crystal, symmetry, system, functional, remark, result
CdGa2Te4, I-4, -, ML-r2SCAN and r2SCAN+rVV10, -, total (electronic + ionic) dielectric constant 11.4
V5P2N3O5, P2_1/c, -, ML-DFT-r2SCAN, -, shear modulus 91 GPa
C2H18CoN2O12S2, P-1, -, ML-DFT-HSE06, -, electronic contribution to the dielectric constant 2.42
In2AsP(001) with a PdAs2 overlayer, -, -, ML-r2SCAN with HSE06 band edges, this method failed a lab check, ΦBn 0.16 eV
Mg3Si5GeB21, P-1, -, ML-DFT-r2SCAN, -, total (electronic + ionic) dielectric constant 17.6
V3ZrO2Br7, C2/c, -, ML-r2SCAN+U, -, effective hole mass 18.0 m_0
germanium monosulfide (GeS), P6_3/mmc, -, ML-HSE06+D3, -, heat of formation -0.16 eV per atom
PbTiO3/K0.5Ag0.5TaO3 on PbSnO3(001), -, -, an ML model of a dielectric-dependent hybrid + spin-orbit coupling, this method failed a lab check, conduction band discontinuity ΔEc (positive if higher in K0.5Ag0.5TaO3) 0.35 eV
CoSi(110)/Bi2Te3(0001) interface, -, -, ML-r2SCAN+rVV10 with HSE06 band edges, this method failed a lab check, ΦBn -0.63 eV
"germanium-arsenic-tellurium glass (31 at.% Ge, 47 at.% As and 22 at.% Te)", -, -, ML-r2SCAN with HSE06's shift, a learned potential made the glass; this method failed a lab check, predicted optical band gap (Tauc) 0.51 eV
"AlAs–In0.6875Al0.25Ga0.0625As0.9375P0.0625 heterointerface, (001) orientation, at the in-plane lattice constant of GaAs", -, -, ML-HSE06 + spin-orbit coupling, this method failed a lab check, conduction band discontinuity ΔEc (positive if higher in In0.6875Al0.25Ga0.0625As0.9375P0.0625) -0.33 eV
CaGa2SnN4, I-42m, (001) surface, ML-DFT-r2SCAN, -, IP 4.19 eV
SiB3(010) deposited on BaSnO3(100), -, -, ML-r2SCAN+rVV10 with HSE06 band edges, -, valence band discontinuity ΔEv (positive if higher in SiB3) 2.09 eV
copper (Cu), -, dilute Ge solute, ML-DFT-r2SCAN, -, dissolution energy from the elemental solute 0.05 eV
"Si0.65625Ge0.3125Sn0.03125–Si heterointerface, (001) orientation, at the in-plane lattice constant of InP", -, -, ML-HSE06 + spin-orbit coupling, this method failed a lab check, valence band discontinuity ΔEv (positive if higher in Si0.65625Ge0.3125Sn0.03125) 0.18 eV
SnSrSe2, Pmc2_1, -, ML-optB86b-vdW, -, heat of formation -1.29 eV per atom
CoFeZr(110) surface, Imma, -, ML-DFT-r2SCAN, -, surface energy 2.40 J m-2
TbGaTe2, P-1, -, ML-r2SCAN+rVV10, -, incompressibility 40.8 GPa
GeO2, P42/mnm, Se on O's site, ML-r2SCAN with HSE06 band edges, further charges may be stable, (+/0) charge transition level above the VBM 1.50 eV
"AlGaAs (Al content 62.5%)–Al0.625Ga0.375As0.4375P0.5625 heterointerface, (001) orientation, at the in-plane lattice constant of Ge", -, -, ML-HSE06 + spin-orbit coupling, this method failed a lab check, conduction band discontinuity ΔEc (positive if higher in Al0.625Ga0.375As0.4375P0.5625) -0.29 eV
Ru2TeSe3, R3, -, ML-r2SCAN+rVV10, -, shear modulus 97 GPa
amorphous Al36Si28Ga19Na17 oxide, -, -, ML-r2SCAN with HSE06's shift, a learned potential made the glass; this method failed a lab check, predicted optical band gap (Tauc) 4.95 eV
bismuth (Bi), R-3m, dilute Ge solute, ML-r2SCAN+rVV10, -, dissolution energy from the elemental solute 0.67 eV
Mo5DyCaAsO12(001) surface, Cc, -, ML-r2SCAN+rVV10, -, surface energy 1.17 J m-2